Please note that all values here are machine-learned estimates of the indicated method's results, not actual calculations or measurements. Some random noise has been added.

Within the ML-estimated HSE06 approximation, the binding energy for one Pd atom in place of a host Si atom as a nearest neighbour of an extra Zn atom between lattice sites in silicon (remark: all defects neutral) takes the value 2.23 eV.
Density functional theory with ML-estimated HSE06 puts the sequential binding energy (energy with which the preformed neutral cluster holds one further neutral interstitial) for a single C4V defect in Ge (Fd-3m) after capturing interstitial Hf at 6.8 eV.
ML-estimated HSE06 association energy (energy released on pairing, with all species neutral) for one Ca atom in place of a host Ge atom in the first coordination shell of Cr at a site normally held by Si in SiGe: 2.28 eV.
According to ML-estimated HSE06, the pairwise binding energy for a single F atom replacing Si as a nearest neighbour of substitutional Au on the Si site in silicon (remark: all defects neutral) equals 2.13 eV.
The neutral complex binding energy for a pair of adjacent defects in SiGe, ordered as zinc blende (the real alloy is random) comprising Co at a site normally held by Ge and Pd on the Si sublattice, according to ML-estimated HSE06, is 0.5 eV.
For reference, the ML-estimated HSE06 defect-defect binding energy for the Cu_i defect adjacent to Cl occupying one Si site in silicon (remark: all defects neutral) is about 1.6 eV.
If ML-estimated HSE06 is used for one Ba atom in place of a host Ge atom in the first coordination shell of Be on the Ge sublattice in SiGe (F-43m), the resulting binding energy (drop in energy from two distant neutral defects to one neutral pair) is 1.26 eV.
With exchange and correlation described by ML-estimated HSE06, the pair dissociation energy (energy needed to split the neutral pair into isolated neutral defects) for an extra Zn atom between lattice sites adjacent to one S atom in place of a host Si atom in Si is about 1.5 eV.
Our ML-estimated HSE06 estimate of the attachment energy (one extra neutral interstitial joining a neutral cluster, positive if bound) for the complex formed when Ta at an interstitial site joins a cluster of two Se substituted next to a vacancy in Si (Fd-3m) is 1.55 eV.
For the defect in germanium made by adding interstitial C to a vacancy decorated with one Sb on adjacent substitutional sites (remark: all defects neutral), the ML-estimated HSE06 interstitial-to-cluster binding energy is 3.73 eV.
According to ML-estimated HSE06, the binding energy (drop in energy from two distant neutral defects to one neutral pair) for an extra Mn atom between lattice sites immediately neighbouring Te substituting for Ge in Ge equals 0.65 eV.
